Machine-learning estimates, not calculations

formula & symmetry & system & theory & remark & result \\
\hline
zinc-blende GaSb & F-43m & fluorine in place of one antimony atom paired with magnesium at a gallium site & estimated HSE06 & shallow levels aren't counted & 0/-1 level below the conduction band minimum 0.31 eV \\
β-Si3N4 & - & complex of calcium replacing a silicon atom and a Mg_Si substitution & ML-estimated HSE06 & - & binding energy (Fermi level at the conduction band's bottom) -2.06 eV \\
monoclinic HfO2 & P21/c & complex of Lu on the Hf sublattice and substitutional N on the O site at nearest-neighbour separation & estimated HSE06 & - & binding energy (positive if they attract) (between neutral defects) 1.63 eV \\
alpha-quartz SiO2 & - & Sr substituting for Si next to a vacant O site & ML-HSE06 & shallow levels aren't counted & transition level above valence band (+1/0) 2.28 eV \\
C & Fd-3m & Cl on C's site next to interstitial vanadium (V, which isn't a vacancy) & ML-HSE & - & binding energy of the complex for Fermi energy at mid-gap (positive if bound) 2.79 eV \\
YF3 & Pnma & +1 state of the B interstitial, orthorhombic & ML-predicted r2SCAN & - & migration enthalpy 1.01 eV \\
germanium & - & nearest-neighbour pair of Fe at an interstitial site and the Be-on-Ge substitution & ML-HSE06 & - & fixed-charge binding energy (q = -1) 0.89 eV \\
wurtzite AlN & - & one Li atom in an interstitial position directly beside a vacancy on the Al sublattice & ML-predicted HSE06 & - & charge-conserving binding energy for v_Al(-3) + Li_i(+1) → v_Al–Li_i(-2) 3.89 eV \\
InGaZnO4 & P2/m & one Sc atom in place of a host In atom paired with Ca on the Ga sublattice at nearest-neighbour distance, an ordered alloy & ML-estimated HSE06 & - & binding energy of the pair in charge state -1 0.05 eV \\
silicon & - & Au substituting for Si and one Ag atom in place of a host Si atom side by side & surrogate HSE06 & shallow levels aren't counted & transition level above valence band (+1/0) 0.09 eV \\
α-Al2O3 & - & Ag-on-Al substitution directly beside an extra F atom between lattice sites & surrogate HSE06 & shallow levels aren't counted & position of the -1/-2 level above the VBM 2.37 eV \\
sphalerite-type CdTe & - & H interstitial in the first coordination shell of S on the Te sublattice & ML-HSE06 & shallow levels aren't counted & E(+1/-1) − E_VBM 1.44 eV \\
wurtzite GaN & P63mc & Li on Ga's site next to interstitial Mn & ML-predicted HSE06 & - & binding energy with pair and constituents neutral 5.58 eV \\
rhombohedral YOF & - & interstitial vanadium diffusion, +2 charge state & ML-r2SCAN meta-GGA & - & migration barrier 2.12 eV \\
cubic BAs & - & Mg on B's site next to Zn on B's site & estimated HSE06 & shallow levels aren't counted & 0/-2 ionization level above the VBM 0.64 eV \\
4H-SiC & - & Ga_Si-Li_i pair & ML-predicted HSE06 & - & neutral complex dissociation energy 3.69 eV \\
zinc-blende ZnS & - & vacancy-assisted Y on Zn sites (with V_Zn), q = -1 & ML-predicted r2SCAN & - & energy barrier for diffusion (excluding formation) 1.58 eV \\
zinc-blende InP & F-43m & As_In-Cr_i complex & ML-HSE06 & - & association energy for As_In(0) + Cr_i(0) → As_In–Cr_i(0) 0.8 eV \\
wurtzite ZnO & P63mc & titanium in place of one zinc atom beside a titanium atom occupying a zinc site & ML-estimated HSE06 & - & defect-pair binding energy for Ti_Zn(+1) + Ti_Zn(+1) → Ti_Zn–Ti_Zn(+2) -0.21 eV \\
m-ZrO2 & - & Be_Zr-I_O pair & estimated HSE06 & - & binding energy of the complex formed via Be_Zr(+1) + I_O(+2) → Be_Zr–I_O(+3) 3.07 eV \\
tetragonal SrTiO3 & I4/mcm & extra K atom between lattice sites as a nearest neighbour of substitutional Sn on the Ti site & surrogate HSE06 & - & energy released by the reaction Sn_Ti(0) + K_i(+1) → Sn_Ti–K_i(+1) -0.1 eV \\
TaC & - & Ni_C with a neighbouring V_C, rock-salt & ML-predicted r2SCAN & - & hopping barrier for long-range diffusion 3.9 eV \\
orthorhombic Si2N2O & - & In on Si's site next to interstitial Fe & ML-predicted HSE06 & - & energy gain upon In_Si(-1) + Fe_i(0) → In_Si–Fe_i(-1) 0.34 eV \\
fluorite CaF2 & - & Ga on Ca's site next to Ta on Ca's site & ML-predicted HSE06 & shallow levels aren't counted & thermodynamic +3/+2 level above the valence band 4.69 eV \\